## amorphous Se0.63Ge0.27Si0.1
ML-r2SCAN+D3 results
remark: a learned potential made the glass
predicted E_g (without band tails): 1.75 eV

## amorphous silicon magnesium oxynitride (Si0.91Mg0.09O1.69N0.147)
ML-r2SCAN results
remark: a learned potential made the glass
predicted band gap including tail states: 4.20 eV

## amorphous S0.51Ga0.41As0.08
ML-HSE06 results
remark: a learned potential made the glass
predicted E_g (without band tails): 2.84 eV

## amorphous Te0.68Ge0.27Si0.05
ML-HSE06 results
remark: a learned potential made the glass
predicted E_g (without band tails): 1.28 eV

## amorphous Ga0.45Se0.36Si0.19
ML-r2SCAN+D3 results
remark: a learned potential made the glass
predicted E_g (without band tails): 1.75 eV

## amorphous silicon tantalum oxynitride (Si0.83Ta0.17O1.108N0.651)
ML-r2SCAN results
remark: a learned potential made the glass
predicted band gap including tail states: 2.35 eV

## amorphous Se0.62Ge0.2S0.14Sb0.04
ML-r2SCAN+D3 results
remark: a learned potential made the glass
predicted E_g (without band tails): 1.80 eV

## amorphous Se0.4S0.38Ge0.15Ga0.07
ML-HSE06 results
remark: a learned potential made the glass
predicted E_g (without band tails): 2.38 eV

## amorphous S0.64As0.3Se0.06
ML-HSE06 results
remark: a learned potential made the glass
predicted E_g (without band tails): 2.67 eV

## amorphous Ga0.47Te0.21Sb0.2Se0.12
ML-HSE06 results
remark: a learned potential made the glass
predicted E_g (without band tails): 1.63 eV

## amorphous Se0.63Ge0.29Sb0.08
ML-r2SCAN+D3 results
remark: a learned potential made the glass
predicted E_g (without band tails): 1.66 eV

## amorphous Si0.73Ta0.2La0.07O2.06
ML-HSE06 results
remark: a learned potential made the glass
predicted band gap including tail states: 5.35 eV